Formula & Symmetry & System & Theory & Remark & Result \\
\hline
In(101) on KCl(110) (rock salt structure) & - & - & ML-r2SCAN+rVV10 with HSE06 band edges & - & Φ$_{Bn}$ 2.51 eV \\
double-layer BiSe$_3$ & - & - & ML-r2SCAN+rVV10 & this method failed a lab check & W$_{sep}$ 0.335 J m-2 \\
Mg$_3$Pt$_3$Ge & C2/m & - & ML-r2SCAN meta-GGA & - & heat of formation -0.72 eV atom⁻¹ \\
Sr2VPO7 & I-4m2 & - & ML-r2SCAN meta-GGA & - & optical dielectric constant 2.96 \\
largely disordered Au$_3$Lu deposited on a-HfO$_2$ & - & - & ML-r2SCAN meta-GGA & a learned potential made the glass & unrelaxed W$_{sep}$ 2.59 J m-2 \\
Zr$_2$N & R-3m & (0001) facet & ML-r2SCAN+rVV10 & - & E$_{surf}$ 2.09 J m-2 \\
BaAg$_3$In$_2$ & Cmcm & (100) facet & ML-r2SCAN meta-GGA & - & WF 3.01 eV \\
R-3m KLaO2(10-14) on Fd-3m Si(100), fit 3 & - & - & ML-r2SCAN+rVV10 & this method failed a lab check & ideal work of separation 1.27 J m-2 \\
LaLuO3/LaScO3 on SrTiO3(001) & - & - & an ML model of a dielectric-dependent hybrid + SOC & this method failed a lab check & ΔE$_c$ (LaScO$_3$ relative to LaLuO$_3$) -0.77 eV \\
amorphous La0.9B0.1O1.5 on InAlAs2 & - & - & ML-r2SCAN with hybrid band edges & a learned potential made the glass; this method failed a lab check & conduction band offset (La$_{0.9}$B$_{0.1}$O$_{1.5}$ relative to InAlAs$_2$) 1.96 eV \\
Mn$_2$SbO$_2$(PO$_4$) & Pnma & - & ML-r2SCAN+U & - & heat of formation -2.13 eV atom⁻¹ \\
non-crystalline Ta$_{16.3}$Si$_{13.5}$Y$_{5.7}$O$_{41.3}$N$_{23.2}$ & - & - & an ML model of a learned potential & - & mass density ρ$_m$ 5.81 g/cc \\